Estimates, from a fitted model

Columns: ML-estimated band gap [eV]; ML-estimated bulk modulus [GPa]; ML-estimated heat conductivity [W/(cm K)]
Cu<sub>1.97</sub>Zn<sub>0.98</sub>Ge<sub>0.09</sub>Si<sub>0.279</sub>Sn<sub>0.651</sub>Se<sub>4</sub> is 1.24, 64, 0.0227
Ag<sub>2</sub>ZnSn<sub>0.92</sub>Ge<sub>0.08</sub>Te<sub>4</sub> is 0.75, 40, 0.0107
AlMg<sub>2</sub>SrN<sub>3</sub> is 3.33, 110, 0.0348
BiP(SeO4)2 is 3.85, 44, 0.0136
ZnTiO2.88S0.12 is 3.14, 180, 0.0287
Zn<sub>4</sub>CN<sub>2</sub>Cl<sub>5</sub> is 4.50, 29, 0.0117
TeS is 1.38, 17, 0.0191
GaNaSe<sub>2</sub> (I-42d, No. 122) is 2.91, 31, 0.0219
Mg<sub>6</sub>B<sub>4</sub>S<sub>3</sub>O<sub>21</sub> is 7.74, 80, 0.0375
SnMn<sub>2</sub>Se<sub>4</sub> is 1.25, 44, 0.0167
CH<sub>5</sub>N<sub>2</sub>AsI<sub>3</sub> is 1.92, 11, 0.0129
AlAsSnSe is 1.01, 36, 0.0466
Co<sub>2</sub>RbBr<sub>3</sub> (Cmcm, No. 63) is 1.99, 15, 0.0086
Sn<sub>3</sub>AgNa<sub>3</sub>Se<sub>8</sub> is 1.76, 24, 0.0057
GaPdBr<sub>4</sub> is 2.54, 13, 0.0111
SrCa<sub>0.85</sub>Dy<sub>0.15</sub>Ge is 0.86, 38, 0.0099